These calculated values have been blurred a little, so none is exact

approximate HSE06 predicts that the Ba-Lu pair (BaHf–LuHf) in m-HfO2 (remark: the host may rearrange around Ba_Hf–Lu_Hf(-1)) has a (-1/-3) transition level above the valence band of 1.46 eV. approximate HSE06 predicts that the Si-Y pair (SiAl–YAl) in alpha-Al2O3 (space group R-3c, no. 167) (remark: Si_Al–Y_Al(-3) may not be converged; some electrons of Si_Al–Y_Al(-3) may be the host's own) has a (-1/-3) transition level above the valence band of 8.04 eV. approximate HSE06 gives the W-O pair (W_Hf–O_i) in ordered Hf0.5Zr0.5O2 (space group Pc, no. 7) (alloy in an ordered configuration) (remark: W_Hf–O_i(-5) may not be converged; some electrons of W_Hf–O_i(-5) may be the host's own) a (-2/-5) transition level above the valence band of 5.23 eV. approximate HSE06 gives the As-Cd pair (AsN–CdGa) in hexagonal GaN (remark: As_N–Cd_Ga(+3) can rearrange into a lower defect; As_N–Cd_Ga can rearrange into a lower defect) a (+3/+1) transition level above the valence band of 0.79 eV. approximate HSE06 gives the B-vacancy pair (BC–VC) in 3C-SiC (space group F-43m, no. 216) an acceptor ionization energy (0/-1) of 2.26 eV.